ML-DFT-r2SCAN gives CrMnRb$_{3}$O$_{8}$ (R3m) a vibrational free energy F$_{vib}$ at T = 50 K of 62.8 meV/atom. ML-r2SCAN+U gives Ga$_{2}$BaGeO$_{6}$ (R3) a vibrational free energy F$_{vib}$ at T = 50 K of 67.0 meV/atom. ML-r2SCAN+rVV10 predicts that H$_{17}$C$_{13}$S$_{2}$N$_{6}$O$_{3}$ (C2) has a vibrational free energy F$_{vib}$ at T = 50 K of 202.2 meV/atom. ML-DFT-r2SCAN gives Cs$_{3}$FrCl$_{4}$F$_{16}$ (P2$_{1}$) a vibrational free energy F$_{vib}$ at T = 50 K of 39.3 meV/atom. ML-DFT-r2SCAN gives SnBa$_{2}$O$_{2}$S$_{2}$ (C2/m) a vibrational free energy F$_{vib}$ at T = 50 K of 38.4 meV/atom. ML-r2SCAN+rVV10 gives P$_{2}$CrO$_{6}$ (P-1) a vibrational free energy F$_{vib}$ at T = 50 K of 98.7 meV/atom. ML-DFT-r2SCAN gives Ti$_{6}$AlCu$_{6}$Si$_{3}$Ru (P4mm) a vibrational free energy F$_{vib}$ at T = 50 K of 41.5 meV/atom. ML-DFT-r2SCAN gives CaSrGe$_{2}$As$_{4}$ (P-1) a vibrational free energy F$_{vib}$ at T = 50 K of 27.0 meV/atom. ML-DFT-r2SCAN predicts that RhZrSi (Pnma) has a vibrational free energy F$_{vib}$ at T = 50 K of 39.8 meV/atom. ML-r2SCAN+rVV10 gives Cd$_{6}$Sr$_{12}$Te$_{11}$Se$_{7}$ (Pmmm) a vibrational free energy F$_{vib}$ at T = 50 K of 18.0 meV/atom. ML-DFT-r2SCAN gives AmSc$_{2}$Ba$_{3}$O$_{9}$ (P-3m1) a vibrational free energy F$_{vib}$ at T = 50 K of 50.8 meV/atom. ML-DFT-r2SCAN predicts that ScY$_{2}$TlK$_{2}$S$_{6}$ (C2/m) has a vibrational free energy F$_{vib}$ at T = 50 K of 30.8 meV/atom. ML-DFT-r2SCAN gives AgSi2 (I4/mcm) a vibrational free energy F$_{vib}$ at T = 50 K of 38.0 meV/atom. ML-DFT-r2SCAN gives SnMg$_{2}$SiP$_{4}$ (I-4) a vibrational free energy F$_{vib}$ at T = 50 K of 49.0 meV/atom. ML-DFT-r2SCAN predicts that TlBiC$_{2}$O$_{6}$ (C2) has a vibrational free energy F$_{vib}$ at T = 50 K of 91.9 meV/atom. ML-r2SCAN+U gives In2GeSO10 (P21) a vibrational free energy F$_{vib}$ at T = 50 K of 83.4 meV/atom. ML-DFT-r2SCAN gives CuSr$_{2}$TeO$_{6}$ (Amm2) a vibrational free energy F$_{vib}$ at T = 50 K of 60.0 meV/atom. ML-r2SCAN+rVV10 gives AuAgRaGeSe$_{4}$ (C2) a vibrational free energy F$_{vib}$ at T = 50 K of 20.1 meV/atom. ML-r2SCAN+U gives La2MnGaO6 (P21/c) a vibrational free energy F$_{vib}$ at T = 50 K of 57.3 meV/atom. ML-DFT-r2SCAN gives PaBi$_{2}$Rb$_{2}$S$_{6}$ (C2/m) a vibrational free energy F$_{vib}$ at T = 50 K of 24.5 meV/atom. ML-DFT-r2SCAN gives Fe$_{2}$Sr$_{3}$O$_{8}$ (C2/m) a vibrational free energy F$_{vib}$ at T = 50 K of 58.6 meV/atom. ML-r2SCAN+U predicts that Be$_{4}$Mn$_{2}$TaSbO$_{12}$ (P2$_{1}$) has a vibrational free energy F$_{vib}$ at T = 50 K of 88.2 meV/atom. ML-r2SCAN+U predicts that Co7BiO14 (Pbcn) has a vibrational free energy F$_{vib}$ at T = 50 K of 80.2 meV/atom. ML-DFT-r2SCAN gives SrSbH7 (P-1) a vibrational free energy F$_{vib}$ at T = 50 K of 164.6 meV/atom.